TaMoN on ZnO(000-1) by ML-r2SCAN meta-GGA → interfacial energy γ -2.6 J/m^2
Pt2Po3O8 [C2/c], (100) surface by ML-r2SCAN meta-GGA → surface energy per unit area 0.4 J/m^2
ZrGe2 on AlGaSb2(110) by ML-r2SCAN meta-GGA → interfacial energy γ 0.8 J/m^2
TiNbP3O12 [R-3, no. 148] by ML-r2SCAN meta-GGA → estimated band-gap energy 3.1 eV
fcc Pa by ML-r2SCAN meta-GGA → estimated band-gap energy 0.0 eV
Sc2CaO4 [Cmcm, no. 63], cobalt-for-calcium substitution (CoCa) by ML-HSE06 hybrid DFT (remark: further charges may be stable) → ε(+/0) − E_v 1.5 eV
RbBaYCl6 [P-31c] by ML-HSE06 hybrid DFT → estimated band-gap energy 6.8 eV
Pb3Cd4Al2Zr6N5 [P-62m, no. 189] by ML-r2SCAN meta-GGA → E_f -0.9 eV/atom
CuZn(110) on SrF2(110) (fluorite structure) by ML-r²SCAN+rVV10 (remark: this method failed a lab check) → ideal work of separation 0.4 J/m^2
ZnC2S4 [P2_1/c, no. 14], carbon vacancy (VC), in the growth that favours it most by ML-r²SCAN with HSE06 band edges (remark: further charges may be stable) → formation energy (E_F = E_g/2) 1.1 eV
Fm-3m KCl(110) deposited on P6_3mc GaN(11-20), lattice match 3 by ML-r²SCAN+rVV10 with HSE06 band edges → valence band offset E_v(KCl) − E_v(GaN) -2.2 eV
1L-MoTe2 supported on NbC(100) by ML-r²SCAN+rVV10 with HSE06 band edges (remark: this method failed a lab check) → φ_Bn 0.3 eV
(11-20) CdGe6S8 surface [R-3, no. 148] by ML-r2SCAN meta-GGA → surface energy per unit area 0.2 J/m^2
TaRuTe4 [Pm, no. 6] by ML-HSE06 hybrid DFT → estimated band-gap energy 0.0 eV
GaNa8Lu7O16 [Cm, no. 8] by ML-B3LYP (remark: without LO-TO splitting) → highest phonon wavenumber at q = 0 (without LO–TO splitting) 619 cm^-1
Ge2VTe3 [P21/m] by ML-r²SCAN+rVV10 → E_f -0.2 eV/atom